W3Nb on top of a-HfSiO4 by ML-r2SCAN (remark: a learned potential made the glass) => unrelaxed work of separation 1.97 J/m²
Cs3VO3Se (space group R3c) by ML-HSE06 => estimated band gap 4.14 eV
trigonal CaBe2Sb2 (space group P-3m1) by ML-r²SCAN+rVV10 => shear modulus 37.9 GPa
In3AsP2 (space group Cc), Pt on P's site, in the growth that favours it most by ML-r²SCAN+rVV10 with HSE06 band edges (remark: further charges may be stable) => formation energy with Fermi level in mid gap 2.15 eV